Properties predicted by machine learning for materials that may not exist.

formula  symmetry  system  theory  remark  result
SrSe(100) (Fm-3m)/InAs(110) (F-43m) stack  -  -  ML-r²SCAN+rVV10  this method failed a lab check  interfacial work of separation 0.38 J m⁻²
TmCrO3  Pnma  -  ML-r²SCAN+U and HSE06  -  optical permittivity ε$_{opt}$ 4.57
Na$_2$Sr$_2$O$_3$ (sodium strontium oxide)  P2$_1$/c  (10-2) slab  ML-DFT (r2SCAN)  -  ionization energy 3.00 eV
SrNdY2GaO7  Pmm2  -  ML-r²SCAN and HSE06  -  ε(0) 19.7
NdWN$_3$ (neodymium tungsten nitride)  Pna2$_1$  (100) slab  ML-DFT (r2SCAN)  4f levels left out  ionization energy 5.39 eV
Tl2WO4  P-1  interstitial H  ML-hybrid DFT (HSE06)  further charges may be stable  ε(1+/0) − E$_v$ 2.71 eV
Ca$_5$P$_3$O$_{13}$  P4$_2$/mmc  -  ML-r²SCAN+rVV10  -  bulk modulus B$_0$ 96 GPa
Ru(0001)/1L-Bi$_2$Te$_3$ contact  -  -  ML-r²SCAN+rVV10  -  W$_{ad}$ (unrelaxed) 1.90 J m⁻²
amorphous Si92B8 oxynitride with 45% N  -  -  ML-r²SCAN+rVV10  a learned potential made the glass  mass density ρ$_m$ 2.60 g/cm³
amorphous W81Ti11P8 oxide  -  -  ML-DFT (r2SCAN)  a learned potential made the glass  static dielectric constant 11.8
amorphous arsenic-tellurium (54 at.% As and 46 at.% Te)  -  -  ML-r²SCAN+rVV10  a learned potential made the glass  ΔE$_f$ 0.13 eV atom⁻¹
amorphous Si1O1.45N0.36 on InP  -  -  ML-r²SCAN with hybrid band edges  a learned potential made the glass; this method failed a lab check  ΔE$_c$ (barrier for electrons) 4.09 eV
intermetallic YHoIn$_2$Pd  C2/m  -  ML-DFT (r2SCAN)  -  electrical resistivity at 300 K 53 uOhm cm
(010)-oriented intermetallic Ca$_2$CuGa surface  Pmc2$_1$  -  ML-r²SCAN+rVV10  -  vacuum work function 2.64 eV
Pb2TiO4  Pnma  -  ML-hybrid DFT (HSE06)  -  optical permittivity ε$_{opt}$ 4.59
(0 0 1)-oriented orthorhombic AlGaSi4GeSe8 surface  Pmm2  -  ML-r²SCAN+rVV10  -  ionization energy 5.08 eV